These calculated values have been blurred a little, so none is exact

formula  case  functional  result
wurtzite ZnO  one H atom in an interstitial position and a vacant Zn site on neighbouring sites  approximate HSE06  transition level above valence band (0/-1) 0.57 eV
sinoite (Si2N2O)  vacancy on the O site  approximate HSE06  0/-1 level relative to the VBM 5.89 eV